# Machine-learning estimates for possibly hypothetical materials (not simulated directly)

We ran ML-r²SCAN+rVV10 on the (0001) face of LaGaTe2 [R-3m, #166] and found that its surface energy is 0.25 J/m².

We ran ML-DFT (r2SCAN) on the (110) surface of MoO3 [Cc] and found that its surface energy is 0.47 J/m².

We ran ML-DFT (r2SCAN) on the (001) face of MgPtAg [C2/m, #12] and found that its surface energy is 1.08 J/m².

When the (31-2) surface of Ti4V2Ga2Ge4C3 [C2/c] is calculated with ML-DFT (r2SCAN), the surface energy is 1.57 J/m².

When the (103) face of TaCu [P4/mmm, #123] is calculated with ML-DFT (r2SCAN), the surface energy is 2.40 J/m².

When the (101) face of Li2PuGaS4 [I-42m, #121] is calculated with ML-DFT (r2SCAN), the surface energy is 0.62 J/m².

We ran ML-DFT (r2SCAN) on the (010) face of Cu2GeTe2S [Imm2, #44] and found that its surface energy is 0.27 J/m².

When the (011) face of Li2ZnSiSe3Te [Pmmm, #47] is calculated with ML-DFT (r2SCAN), the surface energy is 0.30 J/m².